Crystal, Space group, Case, Functional, Result
MgGa3(221) surface, "Pm-3m, no. 221", -, ML-r²SCAN, vacuum work function 3.96 eV
SbO(NbO4), "P212121, no. 19", (010) surface, ML-r²SCAN, surface energy 1.03 J m-2